At the ML-r²SCAN level, tetragonal DyGa3 in P4/nmm shows an interband ε2 at 5 eV of 7.03.
At the ML-r²SCAN level, HgTiIrO6 in P312 (at 300 K) shows a c-axis lattice thermal conductivity of 1.91 W/(m K).
According to ML-r2SCAN with HSE06's shift, amorphous Ta19.7Zn6.8Mg4.7Sn2.7O66.1 (remark: a learned potential made the glass; this method failed a lab check) has a n at 633 nm of 2.046.
At the ML-r²SCAN level, tetragonal Sn2CaMgAs4 in I-42m shows an atomisation energy per atom including spin-orbit effects of 3.15 eV atom⁻¹.